Surrogate-model predictions

1. cubic Ir2P(110) on top of cubic PrCd(111): ML-estimated r2SCAN+rVV10 ideal work of separation 3.38 J m-2
2. Pm-3m LiTl(110) on I4/mmm MoSi2(101): ML-estimated r2SCAN+rVV10 ideal work of separation 1.71 J m-2
3. hexagonal Zr5Ge3(10-10) on top of tetragonal MgSiAs2(110): ML-estimated r2SCAN+rVV10 (remark: this method failed a lab check: work of separation) ideal work of separation 2.46 J m-2
4. HfSi(210)–Zr(0001) interface: ML-estimated r2SCAN+rVV10 (remark: this method has passed no lab check, and failed one on pairs that react) ideal work of separation 3.78 J m-2
5. orthorhombic Cu2GeTe3(010) on top of cubic Pt(111): ML-estimated r2SCAN+rVV10 ideal work of separation 1.95 J m-2
6. cubic YAg(100) on top of orthorhombic CsPbBr3(010): ML-estimated r2SCAN+rVV10 (remark: this method failed a lab check: work of separation) ideal work of separation 1.78 J m-2
7. hexagonal PtSb(10-11) on top of cubic KBr(100): ML-estimated r2SCAN+rVV10 (remark: this method failed a lab check: work of separation) ideal work of separation 0.42 J m-2
8. orthorhombic FeB(110) on top of tetragonal In(110): ML-estimated r2SCAN+rVV10 ideal work of separation 1.61 J m-2
9. tetragonal TaAs(103) on top of tetragonal CuInSe2(110): ML-estimated r2SCAN+rVV10 (remark: this method failed a lab check: work of separation) ideal work of separation 0.77 J m-2
10. orthorhombic BaPd(010) on top of tetragonal Nb3Si2(100): ML-estimated r2SCAN+rVV10 ideal work of separation 1.67 J m-2
11. cubic Au(110) on top of tetragonal InBi(001): ML-estimated r2SCAN+rVV10 ideal work of separation 1.25 J m-2
12. Fm-3m Pt(100) on P63/mmc MoSe2(0001): ML-estimated r2SCAN+rVV10 (remark: this method failed a lab check: work of separation) ideal work of separation 1.54 J m-2